- GeBi2Nb2O9 in Cmc21, no. 36, 300 K: ML-r2SCAN meta-GGA heat-capacity-weighted anharmonic phonon linewidth as a percentage of frequency 5.9
- Ni2Al2Ge3O8 in Pnma, no. 62, 300 K: ML-r2SCAN meta-GGA heat-capacity-weighted anharmonic phonon linewidth as a percentage of frequency 1.5